Cd(0001)–monolayer ZrNCl interface
functional: ML-r2SCAN+rVV10
work of adhesion W_adh for rigid separation: 0.36 J/m²

junction between GaAs and Hg0.0625Zn0.875Cd0.0625Se0.4375Te0.5625 on a (001) GaAs substrate
functional: ML-HSE06 + spin-orbit coupling
remark: this method failed a lab check
valence band discontinuity ΔEv (positive if higher in GaAs): -0.03 eV

ordered Mg0.75Zn0.25O(110) in I-43m, #217, from the bulk band edges
functional: ML-DFT-HSE06
IP: 6.21 eV

Ru2S3Se in P21, (001) surface
functional: ML-DFT-r2SCAN
IP: 5.09 eV

C20H28V2O10 in P-1, #2
functional: ML-r2SCAN+rVV10
electron effective mass: 17.4 m₀

Ca(N3)F in P-6m2, #187
functional: ML-PBE0
high-frequency dielectric constant ε∞: 2.39

Sm2Ga3Tc2Ge3(11-21) in P-3, #147
functional: ML-RPBE
ΔE_S (RPBE): -1.80 eV

tetragonal InGaP2(112) [zincblende (110)]/tetragonal CuGaSe2(110)
functional: ML-r2SCAN+rVV10
remark: this method failed a lab check
work of separation W_sep: 1.52 J/m²

Rh(111)–monolayer WSSe (Se side down) interface
functional: ML-r2SCAN+rVV10
work of adhesion W_adh for rigid separation: 1.23 J/m²

MgZn(CN2)2 in I2_12_12_1, #24
functional: ML-DFT-r2SCAN
remark: without LO-TO splitting
highest-frequency Γ mode without LO–TO splitting: 2227 cm-1

BaNiRuP2 in I-4m2, #119
functional: ML-DFT-r2SCAN
shear modulus of elasticity: 44.8 GPa

Rh(001)/B-type pentoxide-structured Ta2O5(100)
functional: ML-r2SCAN+rVV10
remark: this method failed a lab check
work of separation W_sep: 1.55 J/m²

Sr2V2O7 in C2/m, #12
functional: ML-r2SCAN+U
electron effective mass: 4.3 m₀

B impurity in Pd at T = 800 K
functional: ML-DFT-r2SCAN
GB segregation free energy: -0.30 eV

TbCoO3(2-1-13) in R-3, #148
functional: ML-r2SCAN+U
remark: 4f levels left out
IP: 5.18 eV

CaMg2Fe9Ni6Sn2 in P-4, #81
functional: ML-r2SCAN+rVV10
formation energy from the elements: -0.03 eV per atom

cubic LaZn(111) deposited on tetragonal SnO2(100)
functional: ML-r2SCAN+rVV10 with HSE06 band edges
remark: this method failed a lab check
Schottky barrier to the conduction band: -0.69 eV

non-crystalline lanthanum aluminum hafnium oxide (La0.42Al0.32Hf0.26O1.63)
functional: ML-r2SCAN+rVV10
remark: a learned potential made the glass
modulus of elasticity in tension: 104 GPa

a-Ni-Cu-Ca-Ti (22 at.% Cu, 13 at.% Ca and 9 at.% Ti, balance Ni)
functional: ML-DFT-r2SCAN
remark: a learned potential made the glass; the modulus is about 15% above a fully relaxed glass's
modulus of elasticity in tension: 83 GPa

CuSeF6 in P-1, #2
functional: ML-r2SCAN and r2SCAN+rVV10
static dielectric constant ε0: 11.8

MnSnS4 in P-6m2, #187, absolute temperature 300 K
functional: ML-r2SCAN+rVV10
phonon thermal conductivity of the isotopically pure crystal: 22.5 W/mK

Zn3NBr3 in P21/m, (100) surface
functional: ML-r2SCAN+rVV10
surface energy σ: 0.31 J/m²

ClMg6Al2 in I2_13, #199
functional: ML-r2SCAN+rVV10
formation energy from the elements: -0.20 eV per atom

In0.3125Ga0.6875As/Al0.5625Ga0.4375As0.75P0.25 on GaAs(001)
functional: ML-HSE06 + spin-orbit coupling
remark: this method failed a lab check
conduction band discontinuity ΔEc (positive if higher in Al0.5625Ga0.4375As0.75P0.25): 0.51 eV